ML-DFT (r2SCAN) predicts that B2FeO6Ti (R-3) has a κ_L (avg., isotopically pure, 300 K, r2SCAN-BTE) of 11.3 W m-1 K-1. ML-DFT (r2SCAN) gives Na5Mn5SiBiO17 (C2) (at 300 K) an isotopically pure lattice thermal conductivity of 4.0 W m-1 K-1. ML-r²SCAN+rVV10 predicts that As3B4S4 (P312) (temperature: 300) has a κ_L (avg., isotopically pure, 300 K, r2SCAN-BTE) of 27.8 W m-1 K-1. ML-DFT (r2SCAN) gives F7Li4Sc (C2) (at 300 K) an isotopically pure lattice thermal conductivity of 3.14 W m-1 K-1. ML-DFT (r2SCAN) gives As4Ba4Sr (Cmce) (temperature: 300) a κ_L (avg., isotopically pure, 300 K, r2SCAN-BTE) of 0.92 W m-1 K-1. ML-DFT (r2SCAN) predicts that ordered Si1.5Sn1.5BiS6 (C2) (temperature: 300) has a κ_L (avg., isotopically pure, 300 K, r2SCAN-BTE) of 0.53 W m-1 K-1. ML-DFT (r2SCAN) predicts that Sn5S8 (C2/m) (at 300 K) has an isotopically pure lattice thermal conductivity of 1.32 W m-1 K-1. ML-r²SCAN+rVV10 predicts that MgSSe (P-1) (temperature: 300) has a κ_L (avg., isotopically pure, 300 K, r2SCAN-BTE) of 4.3 W m-1 K-1. ML-r²SCAN+rVV10 gives Bi3SbS6 (Cccm) (temperature: 300) a κ_L (avg., isotopically pure, 300 K, r2SCAN-BTE) of 0.97 W m-1 K-1. ML-r²SCAN+rVV10 gives BaCdIn2Ga2Te8 (Pnma) (at 300 K) an isotopically pure lattice thermal conductivity of 0.55 W m-1 K-1. ML-DFT (r2SCAN) predicts that C10H8N6 (P21/c) (temperature: 300) has a κ_L (avg., isotopically pure, 300 K, r2SCAN-BTE) of 1.76 W m-1 K-1. ML-r²SCAN+rVV10 predicts that ordered Y2Si2Se1.5S3.5 (C2) has a κ_L (avg., isotopically pure, 300 K, r2SCAN-BTE) of 2.17 W m-1 K-1.